amorphous Si75Mg13Al12 oxide by an ML model of a learned potential -> mass density (ρ) 2.3 g/cc
glassy Sc0.44Si0.36Mg0.2O1.58 by an ML model of a learned potential -> mass density (ρ) 3.1 g/cc
glassy Al0.56Si0.38Ti0.06O1.72 by an ML model of a learned potential -> mass density (ρ) 2.6 g/cc
glassy Ga0.25Ge0.36Sb0.09S0.3 by an ML model of a learned potential -> mass density (ρ) 4.3 g/cc
amorphous Ge19Si18As11Se52 by an ML model of a learned potential -> mass density (ρ) 3.9 g/cc
glassy SiScYOxNy (Si:Sc:Y = 75:15:10, O:N = 70:30) by an ML model of a learned potential -> mass density (ρ) 3.0 g/cc
glassy La0.72Si0.28O1.64 by an ML model of a learned potential -> mass density (ρ) 5.4 g/cc
glassy Sb0.09Te0.68S0.23 by an ML model of a learned potential -> mass density (ρ) 5.3 g/cc
glassy Ge0.66Si0.23Sb0.11 by an ML model of a learned potential -> mass density (ρ) 4.7 g/cc
glassy SiTaTiOxNy (Si:Ta:Ti = 45:40:15, O:N = 73:27) by an ML model of a learned potential -> mass density (ρ) 4.8 g/cc
glassy Ga0.06Si0.15Se0.79 by an ML model of a learned potential -> mass density (ρ) 3.7 g/cc
glassy Ge0.14As0.1Te0.27Se0.49 by an ML model of a learned potential -> mass density (ρ) 4.6 g/cc
glassy As0.16Sb0.12Te0.08Se0.64 by an ML model of a learned potential -> mass density (ρ) 4.7 g/cc
glassy Sr0.55Ta0.27Si0.18O1.585 by an ML model of a learned potential -> mass density (ρ) 5.1 g/cc
glassy Ge0.04Si0.14As0.25S0.57 by an ML model of a learned potential -> mass density (ρ) 2.4 g/cc
amorphous Si64Y21Ta15 oxide by an ML model of a learned potential -> mass density (ρ) 3.6 g/cc
glassy SiMgOxNy (Si:Mg = 76:24, O:N = 66:34) by an ML model of a learned potential -> mass density (ρ) 2.7 g/cc
amorphous Al54Si46 oxynitride with 27% N by an ML model of a learned potential -> mass density (ρ) 2.8 g/cc
amorphous As41Al6Te53 by an ML model of a learned potential -> mass density (ρ) 5.2 g/cc
amorphous As53Si9Se26Te12 by an ML model of a learned potential -> mass density (ρ) 4.3 g/cc
amorphous As40Ge13Si12Se35 by an ML model of a learned potential -> mass density (ρ) 4.1 g/cc
glassy Ga0.05Sb0.05Se0.9 by an ML model of a learned potential -> mass density (ρ) 4.3 g/cc
glassy Si0.19S0.81 by an ML model of a learned potential -> mass density (ρ) 1.8 g/cc
glassy Sr0.46Si0.39La0.15O1.465 by an ML model of a learned potential -> mass density (ρ) 4.1 g/cc
glassy SiSrOxNy (Si:Sr = 89:11, O:N = 73:27) by an ML model of a learned potential -> mass density (ρ) 2.7 g/cc
glassy SiScAlOxNy (Si:Sc:Al = 56:32:12, O:N = 91:9) by an ML model of a learned potential -> mass density (ρ) 2.8 g/cc
glassy Ga0.09Ge0.17Si0.13Se0.61 by an ML model of a learned potential -> mass density (ρ) 4.0 g/cc
glassy As0.46Se0.54 by an ML model of a learned potential -> mass density (ρ) 4.3 g/cc
amorphous Al oxynitride with 23% N by an ML model of a learned potential -> mass density (ρ) 3.0 g/cc
glassy Sb0.11Te0.36S0.53 by an ML model of a learned potential -> mass density (ρ) 4.3 g/cc
amorphous Ga55Fe28Y17 oxynitride with 7% N by an ML model of a learned potential -> mass density (ρ) 4.5 g/cc
glassy La0.36Si0.35Al0.29O1.675 by an ML model of a learned potential -> mass density (ρ) 4.1 g/cc